Rough figures, taken from calculations and perturbed at random

## 4H-SiC, substitutional P on the C site adjacent to O at a site normally held by C
approximate HSE06 results
binding energy in the neutral charge state: 0.86 eV

## polar orthorhombic HfO2, complex of the N_O substitutional defect and C substituting for O at nearest-neighbour separation
approximate HSE06 results
remark: C_O–N_O(+5) may not be converged; the host may rearrange around C_O(+6); C_O(+6) may not be converged
complex binding energy for total charge +5: 2.37 eV

## Hf0.5Zr0.5O2 in hafnia's polar orthorhombic form, with Hf and Zr in alternate (001) planes, Al on Hf's site next to Ta on Hf's site
approximate HSE06 results
remark: some electrons of Al_Hf–Ta_Hf(-4) may be the host's own; Al_Hf–Ta_Hf(-4) may not be converged; some electrons of Ta_Hf(-3) may be the host's own
complex binding energy, Al_Hf(-1) + Ta_Hf(-3) → Al_Hf–Ta_Hf(-4): 0.26 eV

## A-La2O3, Si-on-La substitution with F at a site normally held by O as its nearest neighbour
approximate HSE06 results
association energy for F_O(+1) + Si_La(+1) → F_O–Si_La(+2): 0.41 eV

## α-Al2O3, complex of Hf substituting for Al and Hf substituting for Al
approximate HSE06 results
stabilization energy of the pair in Hf_Al(-1) + Hf_Al(-1) → Hf_Al–Hf_Al(-2): 2.06 eV

## diamond cubic Si (Fd-3m), Zn_Si-F_i pair
approximate HSE06 results
defect-pair binding energy for Zn_Si(0) + F_i(+1) → Zn_Si–F_i(+1): 1.6 eV

## beta-Ga2O3 (C2/m), interstitial O atom in the first coordination shell of H at an interstitial site
approximate HSE06 results
remark: the host may rearrange around H_i–O_i(0)
binding energy in the neutral charge state: 1.68 eV

## alpha-GaN, 1NN complex of Be at a site normally held by Ga with the Sn-on-Ga substitution
approximate HSE06 results
complex binding energy with E_F at the valence band's top: 0.08 eV

## diamond, aluminum at a carbon site paired with a H_i interstitial
approximate HSE06 results
pair binding energy at total charge -2: -1.21 eV

## rutile SnO2, N_O-H_i complex
approximate HSE06 results
remark: N_O–H_i(+5) may not be converged; the host may rearrange around N_O–H_i(+5); N_O(+4) may not be converged; the host may rearrange around N_O(+4)
stabilization energy of the pair in N_O(+4) + H_i(+1) → N_O–H_i(+5): -0.94 eV

## bulk hexagonal BN, C on N's site next to Mg on B's site
approximate HSE06 results
remark: C_N–Mg_B(-2) has rearranged away from the named sites
binding energy at E_F = mid-gap: 0.34 eV

## zinc-blende GaAs, 1NN complex of a single Li interstitial with Si occupying one As site
approximate HSE06 results
binding energy, neutral complex from neutral partners: 1.76 eV

## bixbyite In2O3 (Ia-3), nearest-neighbor pair of Ti on the In site and substitutional Hf on the In sublattice
approximate HSE06 results
binding energy in the neutral charge state: -0.47 eV